At the ML-r2SCAN+rVV10 level, tetragonal LaIBr (I$\bar{4}$) shows an estimated band gap of 0.42 eV.